c-BN (001)/YTe interface / ML-r2SCAN with HSE06 band edges (remark: this method failed a lab check) / Φ_Bn 3.13 eV
InP (001)/HfMo2 interface / ML-r2SCAN with HSE06 band edges (remark: this method failed a lab check) / Φ_Bn 0.31 eV
F-terminated diamond (111)/Hf2Ni interface / ML-r2SCAN with HSE06 band edges (remark: this method failed a lab check) / Φ_Bn 0.49 eV
O-terminated diamond (001)/Zr5Ge3 interface / ML-r2SCAN with HSE06 band edges (remark: this method failed a lab check) / Φ_Bn 3.20 eV
diamond (111)/Nb interface / ML-r2SCAN with HSE06 band edges (remark: this method failed a lab check) / Φ_Bn 4.16 eV
YIn on Ga2AsSb(110) / ML-r2SCAN with HSE06 band edges (remark: this method failed a lab check) / Φ_Bn 0.01 eV
SiGe (110)/CaBi2 interface / ML-r2SCAN with HSE06 band edges (remark: this method failed a lab check) / Φ_Bn 0.81 eV
CaSi on AlGaN2(000-1) / ML-r2SCAN with HSE06 band edges (remark: this method failed a lab check) / Φ_Bn 2.14 eV